Machine-learning estimates, not calculations

Within ML-r²SCAN+rVV10, P6_3mc ZnO(11-20) on top of Fm-3m CeO2(110) is found to have a work of separation of 1.05 J/m².
TiN(001) on MoO2(100) (tugarinovite structure) was studied in ML-r²SCAN+rVV10 (remark: this method has passed no lab check, and failed one on pairs that react), where its work of separation equals 2.07 J/m².
Within ML-r²SCAN+rVV10, Pnma HfSi(001) on top of I4_1/a BaWO4(101) (remark: this method failed a lab check: work of separation) is found to have a work of separation of 1.01 J/m².
Fe(110) on TiO2(100) (rutile structure) was studied in ML-r²SCAN+rVV10 (remark: this method failed a lab check: a work of adhesion's change between two substrates), where its work of separation equals 1.59 J/m².
P-6m2 TaN(10-10) on top of Cmcm HfGe2(021) was studied in ML-r²SCAN+rVV10, where its work of separation equals 1.01 J/m².
Within ML-r²SCAN+rVV10, F-43m ScPdSb(110) on top of P2_1/c As2Se3(010) is found to have a work of separation of 0.99 J/m².
Fd-3m Ge(110) on top of Cc Cu2SnS3(010) was studied in ML-r²SCAN+rVV10, where its work of separation equals 1.86 J/m².
Fm-3m Ir(100) on top of Pm-3m SrZrO3(110) was studied in ML-r²SCAN+rVV10 (remark: this method failed a lab check: work of separation), where its work of separation equals 1.89 J/m².
P2_1/c MoO2(010) on top of Fm-3m Al(110) was studied in ML-r²SCAN+rVV10, where its work of separation equals 2.01 J/m².
Within ML-r²SCAN+rVV10, P4_2/mnm CoGa3(111) on top of Pm-3m RuAl(100) is found to have a work of separation of 4.85 J/m².
Within ML-r²SCAN+rVV10, P6/mmm LaCu2(10-11) on Pm-3m ScPt(110) is found to have a work of separation of 2.16 J/m².
Im-3m Nb(110) on top of Fm-3m Al(100) was studied in ML-r²SCAN+rVV10, where its work of separation equals 4.1 J/m².